Surrogate-model predictions

Li (110)/VSi2 (11−21) interface by ML-predicted r2SCAN+rVV10 (remark: this method has passed no lab check, and failed one on pairs that react) => work of separation 1.7 J/m²